Estimated by a model fitted to DFT

A complex of one C atom in an interstitial position and interstitial Fe at nearest-neighbour separation in c-Si was studied in estimated HSE06, where its energy released by the reaction C_i(0) + Fe_i(0) → C_i–Fe_i(0) equals 1.5 eV.

The Na_i defect and the H interstitial on neighbouring sites in cubic BAs was studied in ML-predicted HSE06, where its binding energy of the pair in charge state 0 equals 1.11 eV.

Si_O with a neighbouring V_O, q = 0 in SrTiO3 (tetragonal) was studied in surrogate r2SCAN, where its activation energy for migration equals 1.68 eV.

As on O's site next to In on Ga's site in beta-Ga2O3 (C2/m) was studied in ML-predicted HSE06 (remark: shallow levels aren't counted), where its position of the +1/0 level above the VBM equals 2.4 eV.

Within ML-predicted HSE06, Sb atom at an interstitial site with charge +3 in Ge (diamond-cubic) is found to have a diffusion barrier of 1.4 eV.

Within ML-predicted HSE06, Sc on Si's site next to interstitial Ni in zircon (ZrSiO4) (remark: shallow levels aren't counted) is found to have a +2/+1 level, VBM-referenced of 0.94 eV.

A W atom occupying a Hf site paired with a Co atom at an interstitial site in monoclinic HfO2 (P21/c) was studied in ML-HSE06, where its energy released by the reaction W_Hf(-1) + Co_i(0) → W_Hf–Co_i(-1) equals 0.82 eV.

Within ML-HSE06, the first-neighbour pair formed by Ga occupying one Si site and Sr at a site normally held by Si in alpha-quartz SiO2 (P3221) is found to have a E_B (neutral) of 1.95 eV.

The interstitial B atom in charge state +1 in GeO2 (α-quartz) was studied in ML-predicted HSE06, where its migration barrier equals 1.65 eV.

A nearest-neighbor pair of a Cu interstitial and Nb substituting for Al in α-Al2O3 was studied in estimated HSE06, where its binding energy at E_F = mid-gap equals 0.09 eV.

Mo on In's site next to N on P's site in zinc-blende InP was studied in ML-HSE06, where its binding energy (positive if they attract) (Mo_In(+1) + N_P(0) → Mo_In–N_P(+1)) equals 0.36 eV.

Within ML-predicted r2SCAN, carbon migration by the interstitial mechanism in YOF (R-3m) (rhombohedral, charge 0) is found to have a rate-limiting migration barrier of 1.52 eV.